Neural-network predictions for materials that may not exist (not first-principles results):

crystal, functional, remark, result
cubic NaF(100)/rhombohedral KHoS2(0001) heterostructure, ML-r²SCAN+rVV10 with HSE06 band edges, 4f levels left out, barrier height for holes going from NaF to KHoS2 -5.21 eV
"P42/mnm ZnF2(101) on F-43m GaAs(111)B, fit 2", ML-r²SCAN+rVV10 with HSE06 band edges, -, barrier height for holes going from ZnF2 to GaAs -4.55 eV
trigonal CaCd2As2(0001)/benitoite-type BaTiSi3O9(0001) heterostructure, ML-r²SCAN+rVV10 with HSE06 band edges, -, barrier height for holes going from CaCd2As2 to BaTiSi3O9 3.30 eV
Fd-3m La2Hf2O7(110) on Fm-3m ZrO2(110), ML-r²SCAN+rVV10 with HSE06 band edges, -, barrier height for holes going from La2Hf2O7 to ZrO2 -0.47 eV